# A fitted model's guesses for possibly hypothetical materials

Mn in Al at 450 K | ML-r²SCAN | segregation free energy at grain boundaries (ΔF_seg) -0.1 eV